Estimates, from a fitted model

# ML-estimated bandgap [eV]; ML-estimated bulk modulus [GPa]; ML-estimated θ_D [kelvins]; ML-estimated shear modulus [gigapascals]
Ba<sub>2</sub>TaGaO<sub>6</sub> [Fm-3m]: 4.34 165 441 89
Cd<sub>0.92</sub>Hg<sub>0.08</sub>Te [F-43m]: 1.20 40.7 156 14.3
Li<sub>0.8</sub>Cu<sub>1.2</sub>GePbSe<sub>4</sub>: 1.30 41.0 204 17.6
V<sub>2</sub>Pb<sub>5</sub>O<sub>10</sub>: 2.97 36.5 203 17.4
V<sub>2</sub>CuO<sub>4</sub>: 0.75 178 494 54
Cu2Zn0.68Cd0.32SnS4 [I-4]: 1.43 70 293 27.9
HoGaAs<sub>2</sub>: 0.80 79 267 35.3
B<sub>2</sub>Te<sub>3</sub> [R-3m]: 1.41 20.7 178 13.8
Cu3NbTe1.83Se2.17: 1.61 37.7 231 24.2
As0.9P0.1O2: 4.40 35.4 290 18.8
Yb<sub>2</sub>MnS<sub>4</sub>: 2.23 70 252 25.3
Lu<sub>5</sub>LaS<sub>9</sub>: 2.25 79 268 35.8
Ba<sub>3</sub>NiAs<sub>2</sub>O: 0.48 45.7 196 21.6
Hg3AsSe4Cl: 2.15 29.4 144 13.4
SrNdGaO4: 4.80 139 460 71
PtBa<sub>3</sub>(SeCl<sub>2</sub>)<sub>2</sub>: 2.00 36.6 187 16.7
Sr<sub>2</sub>Ca<sub>2</sub>B<sub>4</sub>Se<sub>10</sub>: 2.58 33.2 218 16.5
TlH3Eu6Cl2O: 0.96 37.6 207 21.7
Zn1.92V0.08Mo3O8: 1.59 166 477 70
K<sub>2</sub>In<sub>3</sub>AgS<sub>6</sub>: 2.28 33.1 210 14.4
In<sub>2</sub>FeS<sub>3.65</sub>Se<sub>0.35</sub>: 1.34 54 253 22.9
Lu2MnOsS6: 0.56 75 254 36.0
Ca<sub>0.431</sub>Cd<sub>1.293</sub>H<sub>2.447</sub>Cl: 3.63 25.6 225 12.9
Zn2NCl0.45Br0.55: 3.16 73 301 31.0
Fe<sub>0.6</sub>P<sub>1.4</sub>O<sub>3</sub>: 3.13 48.6 408 28.8
Cs<sub>19</sub>Hg<sub>7</sub>H<sub>19</sub>C<sub>4</sub>S<sub>19</sub>N<sub>4</sub>: 2.65 14.9 131 6.8
Mg<sub>2</sub>Ge<sub>0.14</sub>Si<sub>0.86</sub>: 0.79 55 560 47.6
Fe<sub>2</sub>S<sub>2.7</sub>Te<sub>0.3</sub>O<sub>19.75</sub>H<sub>15.5</sub>: 2.92 31.8 392 17.3
potassium tetrabromomercurate (K<sub>2</sub>HgBr<sub>4</sub>): 3.35 12.5 112 5.3
CaCu(ClO<sub>3</sub>)<sub>4</sub>: 3.28 21.9 271 12.5
Rb<sub>2</sub>GeBr<sub>6</sub>: 2.41 13.5 133 6.6
Zn<sub>0.49</sub>Mg<sub>0.51</sub>Rh<sub>2</sub>O<sub>4</sub>: 2.10 198 437 61